Rough figures, taken from calculations and perturbed at random.

When vacancy-mediated Mg diffusion on the Ti sublattice in titanium oxide (TiO<sub>2</sub>) (I4<sub>1</sub>/amd, anatase, -6 charge state) (remark: The guest and the vacancy have formal charges of one sign, so they may repel, and be kept together only by the definition) is treated with approximate HSE06, the energy of the highest saddle point for an impurity jump is about 1.52 eV.
When vacancy-mediated Be diffusion on the Zn sublattice in zinc oxide (ZnO) (-2 charge state) is treated with approximate r2SCAN, the energy of the highest saddle point for an impurity jump is about 1.50 eV.
Approximate r2SCAN predicts the energy of the highest saddle point for an impurity jump for W migration by the vacancy mechanism in TaC (Fm-3m, rock-salt, on Ta's site, paired with a vacancy of Ta) to be about 4.9 eV.
Approximate r2SCAN | Pd migration by the vacancy mechanism in Pt (Fm-3m, fcc, on Pt's site, paired with a vacancy of Pt) | energy of the highest saddle point for an impurity jump | about 1.38 eV
What does approximate r2SCAN give for the energy of the highest saddle point for an impurity jump of F migration by the vacancy mechanism in BN (F-43m, zinc-blende, on N's site, paired with a vacancy of N, charge +3) (remark: The guest and the vacancy have formal charges of one sign, so they may repel, and be kept together only by the definition)? 4.09 eV.
In this work, the energy of the highest saddle point for an impurity jump for vacancy-mediated Cu diffusion on the Cd sublattice in cadmium telluride (CdTe) (-3 charge state) (remark: The guest and the vacancy have formal charges of one sign, so they may repel, and be kept together only by the definition) at the approximate HSE06 level is about 0.76 eV.
Within approximate r2SCAN, the energy of the highest saddle point for an impurity jump for vacancy-mediated Mg diffusion on the Mo sublattice in Mo comes to 0.36 eV.
Approximate r2SCAN | Sc migration by the vacancy mechanism in CaF2 (Fm-3m, fluorite-type, on Ca's site, paired with a vacancy of Ca, charge -1) | energy of the highest saddle point for an impurity jump | about 2.0 eV
Method: approximate r2SCAN; property: energy of the highest saddle point for an impurity jump; structure: Zn migration by the vacancy mechanism in Al (Fm-3m, fcc, on Al's site, paired with a vacancy of Al); value: 0.2 eV.
With approximate HSE06, the energy of the highest saddle point for an impurity jump for vacancy-mediated Si diffusion on the In sublattice in indium oxide (In<sub>2</sub>O<sub>3</sub>) (Ia-3, bixbyite, -2 charge state) is about 1.66 eV.
Here the energy of the highest saddle point for an impurity jump for N migration by the vacancy mechanism in SiC (P63mc, 4H, on Si's site, paired with a vacancy of Si, charge -2, unpaired electrons: 1) is given by approximate HSE06 as 4.98 eV.
The energy of the highest saddle point for an impurity jump obtained with approximate r2SCAN for vacancy-mediated F diffusion on the N sublattice in gallium nitride (GaN) (+3 charge state) (remark: The guest and the vacancy have formal charges of one sign, so they may repel, and be kept together only by the definition) is about 3.05 eV.
For the energy of the highest saddle point for an impurity jump of Au migration by the vacancy mechanism in Ni (Fm-3m, fcc, on Ni's site, paired with a vacancy of Ni), approximate r2SCAN yields about 1.0 eV.
For vacancy-mediated Si diffusion on the La sublattice in lanthanum oxide (La<sub>2</sub>O<sub>3</sub>) (P-3m1, hexagonal, -2 charge state) (remark: The lowest form's or the saddle's largest moves, in the smaller cell and then in HSE06, add up to over 0.8 Å, so HSE06's value is less sure), the energy of the highest saddle point for an impurity jump at the approximate HSE06 level of theory is about 2.32 eV.
Entry for Co migration by the vacancy mechanism in NiSi2 (Fm-3m, fluorite-type, on Ni's site, paired with a vacancy of Ni) (remark: The final single points moved r2SCAN's barrier by +0.30 eV, so it depends on the k-points, or on which electronic state a run finds; In r2SCAN the search met a form with two or more host atoms on other elements' sites, 2.0 eV under the path's top; The r2SCAN search in 96 sites also met a path whose top is at only about 3.0 eV): approximate r2SCAN energy of the highest saddle point for an impurity jump = about 4.3 eV.
For vacancy-mediated Cu diffusion on the Ni sublattice in nickel silicide (NiSi<sub>2</sub>) (Fm-3m, fluorite-type) (remark: In r2SCAN the search met a form with two or more host atoms on other elements' sites, 2.9 eV under the path's top), we find the approximate r2SCAN energy of the highest saddle point for an impurity jump to be 2.59 eV.
System: vacancy-mediated Cl diffusion on the O sublattice in aluminum oxide (Al<sub>2</sub>O<sub>3</sub>) (C2/m, θ-phase, +1 charge state) (remark: At the highest saddle the closed shell isn't the lowest electronic state); functional: approximate HSE06; energy of the highest saddle point for an impurity jump: 4.10 eV.
